Estimates only: a machine-learned model predicted what each named method would give, and no value below is a calculation or measurement. Some random noise has been added.

With the estimated HSE06 functional, the neutral complex binding energy for a single Cr atom replacing Ga and Na at a site normally held by Ga on neighbouring sites in zinc-blende GaP works out to 1.1 eV.
System: the Pb/SiGe(110) heterointerface hosting an extra Ti atom between lattice sites (remark: an idealized interface); functional: estimated r2SCAN; bulk-to-interface segregation energy: -1.7 eV.
Estimated work of separation (relaxed separated slabs minus the joined interface, per unit area, with the impurity on its preferred side) for an interface holding 8.3e14 H atoms per square centimetre between Au(111) and Sr-ended SrHfO3(101) (orthorhombic perovskite structure) (remark: not checked against measurements) (estimated r2SCAN): 0.8 J/m².
The value we adopt for the estimated r2SCAN relaxed work of separation (impurity left on the energetically preferred surface) of an interface holding an amount of F equivalent to 0.58 ML between Pt3Sn(111) and quartz-type SiO2(0001) (remark: not checked against measurements) is about 0.12 J/m2.
In the case of the Cr(110)/YSi(111) (CrB structure) boundary decorated with 5.3 N atoms per square nanometre (remark: not checked against measurements), the relaxed work of separation (impurity left on the energetically preferred surface) from estimated r2SCAN is 2.6 J/m².
When the first-neighbour pair formed by the Pt_C substitutional defect and a single O interstitial in diamond (remark: all defects neutral) is treated with estimated HSE06, the defect-defect binding energy is about 2.4 eV.
Method: estimated r2SCAN; property: segregation energy (final minus initial energy as the dopant leaves the semiconductor interior for the best interface site); structure: an extra Co atom between lattice sites at the interface of Si(111) with an overlayer of Hf5Ge3 (remark: an idealized interface); value: about -3.1 eV.
Using estimated r2SCAN, we find that the interfacial dopant segregation energy for Sb (arsenic type) on SiGe(110) with an interstitial vanadium atom at the interface (remark: an idealized interface) is about -0.7 eV.
Based on estimated HSE06, the pairwise binding energy for substitutional Pt directly beside substitutional Ga on the Ge site in Ge (Fd-3m) (remark: all defects neutral) is estimated at 0.18 eV.
